Estimates, from a fitted model

For each compound: ML-estimated band gap [eV]; ML-estimated formation enthalpy [eV/atom]; ML-estimated Young's modulus [gigapascals]; ML-estimated bulk modulus [GPa]
V0.9P0.1O2 is 1.09, -2.51, 136, 133
Fe0.8Co0.2HO2 is 1.91, -1.44, 164, 145
CrSiSe3 is 1.13, -0.63, 55, 42.2
SmTlS2 is 2.03, -1.65, 64, 45.9
Sb0.03Mo0.97S2 is 1.83, -0.96, 93, 53
Cu1.9Ag0.1GaBS4 is 3.23, -0.60, 116, 109
AlN0.94Ge0.06 is 5.27, -1.55, 305, 199
Lu0.8Er0.2VO4 is 3.68, -3.14, 145, 142
cerium cobalt phosphide (CeCo4P12) (Im-3) is 0.18, -0.64, 272, 146
InP0.56Sb0.44 is 0.57, -0.24, 69, 59
Ca3Tm4YbNaO11 is 4.26, -3.61, 172, 124
Te0.5PbC0.007Se0.343S0.15 is 0.33, -0.40, 61, 45.2
gadolinium gallium sulfide (Gd3GaS6) is 2.77, -1.99, 82, 75
silver aluminum gallium telluride (AgAl0.38Ga0.62Te2) is 1.61, -0.36, 47.2, 42.3
Pnma Lu2ZnSe4 is 2.04, -1.69, 69, 62
CsAg2TeS2.4O3.6 is 2.74, -0.94, 33.3, 26.7
Li0.32Na1.68KAs is 1.13, -0.55, 32.4, 22.8
Ba3In2Mo3Se6S6 is 1.55, -1.20, 45.6, 32.3
calcium magnesium cadmium nitride (CaMgCdN2) is 1.98, -0.66, 163, 102
Sr3Pr2P4O16 is 6.92, -3.30, 115, 93
HgClI is 3.11, -0.53, 16.2, 13.3
BiFe2GdO5.7Te0.3 is 1.76, -2.01, 119, 113
Er2CBr2 is 0.87, -1.54, 55, 38.2
V2O4S is 1.13, -2.10, 83, 47.2
tungsten hafnium selenide (WHf3Se8) is 0.49, -1.15, 59, 43.5
Na2In1.3Ga0.7SiS6 is 3.36, -1.05, 34.0, 27.1
Cmcm CsDy0.4Y0.6CdTe3 is 1.75, -1.23, 30.6, 20.0
I4/mcm Sr3CoO4F is 1.88, -2.83, 115, 91
Ba2GeSe2S2 is 2.67, -1.66, 41.8, 32.2
Cs2Hg3Ge2Se8 is 2.07, -0.59, 26.5, 18.7
zinc magnesium vanadium oxide (Zn0.96Mg0.04V2O6) is 2.09, -2.26, 90, 76
P-1 As2Br4O7 is 2.76, -0.65, 22.9, 15.7